Estimated by a model fitted to DFT

Within surrogate HSE06, B on In's site next to Mn on In's site in ZB InP is found to have an association energy for B_In(0) + Mn_In(-1) → B_In–Mn_In(-1) of -0.01 eV.
The B_Ga-Sb_Ga pair in wurtzite GaN was studied in surrogate HSE06, where its binding energy (positive if they attract) (Fermi level at the valence band's top) equals 0.12 eV.
Silver replacing a molybdenum atom paired with aluminum on the molybdenum site in 2H-MoS2 (P63/mmc) was studied in estimated HSE06, where its binding energy when E_F lies at the conduction band's bottom equals -0.92 eV.
Within ML-estimated HSE06, Cu on Ca's site next to Sr on Ca's site in fluorite CaF2 is found to have a binding energy of the complex formed via Cu_Ca(+1) + Sr_Ca(0) → Cu_Ca–Sr_Ca(+1) of 0.41 eV.
The 1NN complex of Ca on the Si sublattice with a single Na atom replacing Si in α-quartz SiO2 was studied in ML-HSE06, where its binding energy, neutral complex from neutral partners equals 1.76 eV.
A nearest-neighbor pair of substitutional yttrium on the tin sublattice and a magnesium atom occupying a tin site in rutile SnO2 was studied in ML-HSE06, where its charge-conserving binding energy for Mg_Sn(-1) + Y_Sn(-1) → Mg_Sn–Y_Sn(-2) equals 0.2 eV.
The Lu_Hf-Ti_Hf pair in polar orthorhombic HfO2 was studied in ML-predicted HSE06, where its binding energy (Fermi level at the conduction band's bottom) equals -0.26 eV.
A C_O substitution next to a C atom at an interstitial site in anatase TiO2 was studied in ML-estimated HSE06, where its binding energy of the pair in charge state +4 equals 1.67 eV.
Within estimated HSE06, P on Ga's site next to Si on O's site in β-Ga2O3 is found to have a complex binding energy for total charge +1 of 1.91 eV.
Hf on W's site next to In on W's site in 2H-WSe2 (P63/mmc) was studied in estimated HSE06, where its energy lowering upon pairing, Hf_W(-2) + In_W(-2) → Hf_W–In_W(-4) equals -1.57 eV.
Within ML-estimated HSE06, F at an interstitial site in the first coordination shell of the Si_i defect in c-Si is found to have a binding energy for all-neutral constituents of 2.1 eV.
Within estimated HSE06, the Sb_Zr substitutional defect next to C at a site normally held by O in monoclinic ZrO2 is found to have a pair binding energy for a Fermi level at mid-gap of 0.72 eV.